Machine-learning estimates, not calculations

## Fm-3m Pd(111) on Fd-3m LaRu2(111)
ML-predicted r2SCAN+rVV10 results
interfacial work of separation: 3.63 J m-2

## Fm-3m Li2Se(110) on P42/mnm RuIn3(101)
ML-predicted r2SCAN+rVV10 results
interfacial work of separation: 0.79 J m-2